Approximate values: calculated results with some random noise added.

The approximate HSE prediction for the peak energy of the highest guest-atom jump of Cu migration by the vacancy mechanism in ZnTe (F-43m, zinc-blende, on Zn's site, paired with a vacancy of Zn, charge -3) (remark: The guest and the vacancy have formal charges of one sign, so they may repel, and be kept together only by the definition) is 0.9 eV.
The table lists the approximate r²SCAN unrelaxed interfacial separation energy per unit area for Zn3Ti on amorphous HfO2 (remark: a learned potential made the glass) as 1.63 J/m2.
[approximate r2SCAN+rVV10 with HSE06 band edges] The Ec(Mo0.5W0.5S2) - Ec(WTeS) for Mo0.5W0.5S2 on WTeS is 0.42 eV.
Within approximate HSE, the Eb for neutral defects (energy released on pairing) for a complex of a N-for-O substitution and a Ge-for-Al substitution in corundum (aluminium oxide) comes to about 4.73 eV.
For a complex of a Zn-for-Al substitution and a Zn-for-Al substitution in 2H-aluminium nitride, the (1+/0) level relative to the valence band maximum at the approximate r²SCAN level of theory is 0.1 eV.
Entry for interstitial Zr (Zr_i) diffusion in yttrium(III) oxide (Ia-3, bixbyite, q=+4) (remark: r2SCAN's barrier changed by -0.51 eV from the smaller supercell to the larger, so it may not be converged in the cell's size; In r2SCAN a form with the displaced host atom further from the guest, or the host further rearranged, lies up to 0.5 eV below the lowest compact form): approximate HSE three-dimensional migration energy = 1.32 eV.
At the approximate HSE level, the energy to transfer the dopant from the InP interior to the interface for the fluorine interstitial at the interface between In0.5Al0.5As and the InP(001) substrate (1.43×10¹⁴ per cm²) is -0.76 eV.
The value we adopt for the approximate r²SCAN grain boundary segregation free energy of the Ta impurity in Pd at T = 600 K is -0.1 eV.
This section concerns a complex of a H interstitial defect and a C antisite on the Si site in 4H-carborundum, whose Eb for EF = Ev + Eg/2 (energy released on pairing) in approximate HSE is 1.42 eV.
The approximate HSE result for the Eb for Hf_Si (q = 0) + V_N (q = +3) ⇌ (Hf_Si-V_N) (q = +3) (energy released on pairing) of a complex of a N vacancy and a Hf-for-Si substitution in beta-trisilicon tetranitride (P6_3/m) is 0.9 eV.
Entry for a complex of a Cr interstitial defect and a substitutional C impurity in diamond cubic elemental silicon: approximate r²SCAN (1+/0) level relative to the valence band maximum = about 0.10 eV.
In the case of the tin dopant replacing silicon at site 2 of atomic plane 2 (coordinated by 4 Si) at the interface between silicon and amorphous Ti0.33Si0.67, sample 4, the electron barrier height shift from approximate HSE06 + SOC is about 0.14 eV.
